Machine-learning estimates for real and hypothetical materials:

Formula & Space group & System & Method & Remark & Result \\
\hline
CoMnTaAl & P4mm & - & ML-r2SCAN & - & unscreened plasma frequency 2.17 eV \\
Sn$_3$PdLa$_2$ & Cm & - & ML-r2SCAN & - & shear modulus μ 26.6 GPa \\
In$_{0.5}$Al$_{0.4375}$Ga$_{0.0625}$As/In$_{0.5}$Al$_{0.5}$P$_{0.5}$Sb$_{0.5}$ grown on ZnS$_{0.375}$Se$_{0.625}$(110) & - & - & ML-HSE06 with spin–orbit coupling & this method failed a lab check & E$_c$(In$_{0.5}$Al$_{0.5}$P$_{0.5}$Sb$_{0.5}$) - E$_c$(In$_{0.5}$Al$_{0.4375}$Ga$_{0.0625}$As) -0.09 eV \\
PdSb$_2$(110) (Pa$\bar{3}$) covered by NbC(100) (Fm$\bar{3}$m) & - & - & ML-r²SCAN+rVV10 & this method failed a lab check & work per unit area to separate the interface into two free surfaces 1.30 J m⁻² \\
Mn$_5$Ti$_2$Zr$_4$ & P4mm & - & ML-r²SCAN+rVV10 & - & shear modulus μ 41.1 GPa \\
ZnGeS2 & R-3m & (10-14) surface & ML-r²SCAN+rVV10 & - & IP 4.75 eV \\
In$_4$SbN$_3$ & P$\bar{4}$3m & - & ML-r²SCAN+rVV10 & - & α$_V$/3 at room temperature 5.1 10⁻⁶/K \\
amorphous Zn39Mg32Si26In3 oxide & - & - & ML-r2SCAN & a learned potential made the glass & static dielectric constant ε$_0$ 9.4 \\
amorphous Ti$_{79}$Si$_4$N$_{17}$ (at.%, density 2.803 g/cm³) & - & - & ML-r²SCAN+rVV10 & a learned potential made the glass & E$_{form}$ -0.43 eV per atom \\
amorphous Al45Si32B23 oxide & - & - & ML-r²SCAN with HSE06's shift & a learned potential made the glass; this method failed a lab check & estimated optical band gap E$_g$ from the Tauc plot 6.60 eV \\
SnTi2O6 & P42/mnm & - & ML-GW (G0W0 from HSE06) & - & estimated electronic band gap 3.95 eV \\
MoK$_2$O$_2$F$_4$ & Cm & - & ML-r²SCAN+rVV10 & - & effective mass (holes) 10.3 m0 \\
Zn$_2$CaZr & Cmcm & - & ML-r2SCAN & - & bulk modulus B$_0$ 60 GPa \\
amorphous Zr$_{0.9}$Si$_{0.1}$Se$_{1.22}$N$_{0.52}$ on a 4H-SiC substrate & - & - & ML-r²SCAN with hybrid band edges & a learned potential made the glass; this method failed a lab check & electron barrier height 0.00 eV \\
Mg(0001) (P6$_3$/mmc) covered by CoPt(100) (P4/mmm) & - & - & ML-r²SCAN+rVV10 & this method failed a lab check & work per unit area to separate the interface into two free surfaces 3.65 J m⁻² \\
V$_2$K$_3$O$_6$ & I4/mmm & - & ML-r²SCAN+U & - & shear modulus μ 36.1 GPa \\
CoMgAs$_2$O$_7$ & C2 & - & ML-r²SCAN+U & - & formation energy per atom -1.79 eV per atom \\
amorphous Al$_2$O$_3$–SiO$_2$–Ta$_2$O$_5$ (36.4 mol% Al$_2$O$_3$, 45 mol% SiO$_2$, 18.6 mol% Ta$_2$O$_5$) & - & - & ML-r2SCAN & a learned potential made the glass & estimated energy gap including band tails 3.82 eV \\
CeNBr & P4/nmm & Se$_{\mathrm{Br}}$, growth conditions giving the lowest defect formation energy & ML-r²SCAN+rVV10 with HSE06 band edges & further charges may be stable & formation energy (E$_F$ = E$_g$/2) 0.87 eV \\
Ag3Te4 & C2/m & - & ML-r2SCAN & - & unscreened plasma frequency 4.45 eV \\
B$_7$O$_3$N$_5$ & R3m & T/K = 300 & ML-r2SCAN & - & lattice thermal conductivity without isotope scattering 116 W/(m·K) \\
ordered Ba$_{0.25}$Ca$_{1.75}$Zr$_3$O$_8$ & Cm & - & ML-r2SCAN & - & bulk modulus B$_0$ 114 GPa \\
MnRu2Ga2Ge & P4mm & - & ML-r2SCAN & - & bulk modulus B$_0$ 156 GPa \\
BeMg$_4$Se$_5$ & I$\bar{4}$ & Mg$_{\mathrm{Be}}$ & ML-DD-RSH-CAM & further charges may be stable & (0/1-) defect level above the top of the valence band 4.35 eV \\
Cr$_2$CoSe$_4$ & C2/m & T/K = 300 & ML-r2SCAN & - & lattice thermal conductivity without isotope scattering 3.6 W/(m·K) \\
Ca$_2$Sr$_{10}$As$_7$N & Immm & - & ML-r²SCAN+rVV10 & - & estimated electronic band gap 0.97 eV \\
Bi(0001)–monolayer phosphorene interface & - & - & ML-r²SCAN+rVV10 with HSE06 band edges & this method failed a lab check & n-type SBH 0.48 eV \\
P-6m2 GaSe(0001) on R-3c Ba3W2O9(11-20) & - & - & ML-r²SCAN+rVV10 & this method failed a lab check & work per unit area to separate the interface into two free surfaces 0.26 J m⁻² \\
Zn$_{0.5}$Hg$_{0.5}$S/AlAs grown on Si(001) & - & - & ML-HSE06 with spin–orbit coupling & this method failed a lab check & E$_c$(AlAs) - E$_c$(Hg$_{0.5}$Zn$_{0.5}$S) 0.85 eV \\
PdCu$_3$(110) (Pm$\bar{3}$m)/Sr$_3$SiO$_5$(101) (P4/ncc) interface & - & - & ML-r²SCAN+rVV10 with HSE06 band edges & this method failed a lab check & n-type SBH 2.75 eV \\
Si$_{0.76}$La$_{0.13}$Ca$_{0.11}$O$_{0.894}$N$_{0.621}$ glass & - & - & ML-r²SCAN with HSE06's shift & a learned potential made the glass; this method failed a lab check & estimated optical band gap E$_g$ from the Tauc plot 4.98 eV \\
Sn$_2$Ni$_2$Gd & P4/nmm & - & ML-HSE06 & - & estimated electronic band gap 0.00 eV \\